Cr(BF4)F2 in P-1, (111)-oriented surface by ML-r2SCAN+U → E − E_VBM of occupied surface states 0.68 eV
Lu4Zr3O12 in P-1, (02-1)-oriented surface by ML-r²SCAN → E − E_VBM of occupied surface states 0.438 eV
Mg2PdO3 in Immm, (011)-oriented surface by ML-r²SCAN → E − E_VBM of occupied surface states 0.157 eV
LiMoAsS in R3m, (10-11)-oriented surface by ML-r²SCAN → E − E_VBM of occupied surface states 0.174 eV
FeBF6 in R-3, (11-20)-oriented surface by ML-r2SCAN+U → E − E_VBM of occupied surface states 0.93 eV
C7NBrF4 in Pna21, (100) surface by ML-r2SCAN+U+rVV10 → E − E_VBM of occupied surface states 0.180 eV
magnesium selenite in Pbca, (001)-oriented surface by ML-r²SCAN → E − E_VBM of occupied surface states 0.217 eV
C2H4LiO5P in P21/c, (100) surface by ML-r2SCAN+rVV10 → E − E_VBM of occupied surface states 0.132 eV
As2BiCuS5 in Pnma, (101) surface by ML-r²SCAN → E − E_VBM of occupied surface states 0.217 eV
La2NiPtO6 in R-3, (11-20) surface by ML-r2SCAN+U → E − E_VBM of occupied surface states 0.153 eV
Li2WO4·H2O in Ama2, (100) surface by ML-r²SCAN → E − E_VBM of occupied surface states 0.176 eV
NaPr(SO4)2 in P21/c, (10-2) surface by ML-r²SCAN → E − E_VBM of occupied surface states 0.363 eV
MnHfSbO6 in I-4, (102)-oriented surface by ML-r2SCAN+U → E − E_VBM of occupied surface states 0.304 eV
magnesium silicon phosphide in I-42d, (001)-oriented surface by ML-r²SCAN → E − E_VBM of occupied surface states 0.73 eV
beryllium metaphosphate in C2/c, (001)-oriented surface by ML-r2SCAN+U → E − E_VBM of occupied surface states 1.24 eV
Ca3MgO4 in P4/mmm, (102)-oriented surface by ML-r²SCAN → E − E_VBM of occupied surface states 0.200 eV